Estimates, from a fitted model

For each compound: ML-estimated band gap [electron volts]; ML-estimated static dielectric constant
Sn₀.₈₃Ge₀.₁₇Se 0.88 35.4
SbCuPbS₀.₉Se₂.₁ 0.96 39.9
Cs₂SiBr₆ (Fm-3m) 3.64 6.0
CsKP₁.₈₈S₀.₁₂Se₈ 2.25 8.9
Ca₂NiO₂Cl₂ (I4/mmm) 2.92 9.7
TlAgS₂ (thallium silver sulfide) 1.31 13.7
Cs₀.₇₅K₀.₂₅CdCO₃F 5.00 11.7
K₉DySb₄ (potassium dysprosium antimonide) 0.93 10.5